{"formula": "amorphous SiO₂–HfO₂ dielectric stack incorporating a layer of W–Te–O with cation fractions of 75% W and 25% Te", "xc": "ML-DFT (r2SCAN)", "remark": "a learned potential made the glass; this method failed a lab check; the HfO2 is largely crystalline", "change in threshold voltage [V]": -0.541}
{"formula": "monoclinic Sc₂Zr₂C₃", "sg": "C2/m, #12", "case": "(101)-oriented surface", "xc": "ML-DFT (r2SCAN)", "work function [eV]": 3.29}